Estimated by a model fitted to DFT

surrogate HSE06 predicts that the In_Zr-F_O complex in monoclinic zirconium oxide (remark: shallow levels aren't counted) has a transition level above valence band (0/-2) of 5.01 eV.
estimated HSE06 gives the Si_Al-Mo_Al complex in sapphire (aluminium oxide) (remark: shallow levels aren't counted) a transition level above valence band (-3/-4) of 8.05 eV.
estimated HSE06 predicts that F on O's site next to interstitial Li in monoclinic HfO2 (space group P21/c) (remark: shallow levels aren't counted) has a transition level above valence band (+2/0) of 5.02 eV.
surrogate HSE06 gives Pd on Si's site next to interstitial Cu in diamond cubic Si (space group Fd-3m) (remark: shallow levels aren't counted) a transition level above valence band (0/-1) of 0.85 eV.
ML-HSE06 gives the Ba_Ga-Al_Ga complex in wurtzite gallium(III) nitride (space group P63mc) (remark: shallow levels aren't counted) a transition level above valence band (0/-1) of 1.05 eV.
surrogate HSE06 gives the Li_i-C_i complex in 4H-carborundum (remark: shallow levels aren't counted) a transition level above valence band (0/-1) of 2.01 eV.